Learned estimates of DFT results for materials that may not exist.

ML-r2SCAN run on YHf2Si3 (yttrium hafnium silicide) (space group Immm, No. 71), neutral silicon vacancy (V_{Si}), under silicon-rich conditions finished: defect formation enthalpy ΔH_f = 1.8 eV
ML-r2SCAN with HSE06 band edges run on TiIr3/zinc oxide (000-1) (remark: this method failed a lab check) finished: n-SBH = 0.3 eV
ML-r2SCAN run on Ca2NiAuN (space group P4/mmm) finished: bare plasma frequency ω_pl = 3.9 eV
ML-r2SCAN on a learned potential's paths run on Y2CuGe4 (space group Amm2), Cu migration by the interstitial mechanism, path: the easiest finished: diffusion barrier = 0.4 eV
an ML model of the study of a defect (r2SCAN, against HSE06's band edges) run on C6H5NO5S (space group P-1, No. 2), interstitial oxygen (O_{i}) (remark: further charges may be stable) finished: formation energy of the defect with the Fermi level at mid-gap, under growth conditions that favour it = 1.9 eV
ML-r2SCAN+rVV10 run on Ca3Ti3Ta6S16 (calcium titanium tantalum sulfide) (space group R-3m, No. 166) finished: modulus of rigidity (G) = 46 GPa
ML-r2SCAN run on NaCl-type ErP finished: bulk modulus = 95 GPa
ML-HSE06 + spin-orbit coupling run on Zn0.8125Cd0.1875S/In0.125Ga0.875P heterojunction, coherently strained to (110)-oriented Ge (remark: this method failed a lab check) finished: conduction band step from the first layer to the second layer = 0.3 eV
ML-RPBE run on Hf2TiN2 (space group C2/m), (010) surface finished: DFT-RPBE adsorption energy E_ads of C = 0.2 eV
ML-r2SCAN run on MnZr electrode on hafnium oxide (remark: a learned potential made the glass) finished: unrelaxed work of adhesion = 3.4 J/m²
ML-r2SCAN run on Rh2Ga3 (space group P-3m1), (10-10) surface finished: H adsorption energy (r2SCAN) = -0.2 eV
ML-PBEsol run on Mn5Si3 (manganese silicide) (space group P63/mcm, No. 193), (10-11) surface plane finished: E_surf = 2.5 J/m²
ML-HSE06 run on BaCaTi2O6 (space group P4/mmm), (001) surface, from the bulk band edges finished: E_vac − E_VBM = 5.3 eV
ML-r2SCAN+rVV10 with HSE06 band edges run on Sr3AlSb3 (strontium aluminum antimonide) (space group Cmce, No. 64), substitutional lanthanum impurity at the strontium site (La_{Sr}) (remark: further charges may be stable) finished: (1+/0) level relative to the valence band maximum = 1.0 eV
ML-r2SCAN run on SrPbTiO5 (strontium lead titanium oxide) (space group C2/c, No. 15) finished: average electron effective mass = 0.6 m₀
ML-r2SCAN+rVV10 run on Ba2ZnHfS5 (space group Cmc21) finished: average electron effective mass = 0.5 m₀
ML-r2SCAN+rVV10 run on P63/mmc C(0001) on R-3m Ba3V2O8(01-12), fit 3 (remark: this method failed a lab check) finished: interfacial work of separation = 0.3 J/m²
ML-r2SCAN with HSE06 band edges run on TiCr2/gallium arsenide (001) (remark: this method failed a lab check) finished: n-SBH = 0.6 eV
ML-r2SCAN run on Mg4Ta3As3SO22 (space group P-1, No. 2) finished: static ε_r = 13
ML-r2SCAN run on Cs-Sn-Bi compound CsSnBi (space group P63mc, No. 186), (11-20) surface plane, from the bulk band edges finished: E_vac − E_VBM = 3.0 eV
ML-r2SCAN run on TaVGe (space group P4/nmm), neutral Ge vacancy, Ge-rich finished: defect formation enthalpy ΔH_f = 3.5 eV
ML-r2SCAN run on Be6SiP2S (space group P-4m2, No. 115), (112) surface plane, from the bulk band edges finished: E_vac − E_VBM = 4.6 eV
ML-r2SCAN run on TmOI (space group P4/nmm, No. 129) finished: mean linear CTE at 300 K = 16 ppm/K
an ML model of a learned potential run on amorphous Ge26Sn18As8Se48 finished: dens. = 5.0 g/cm³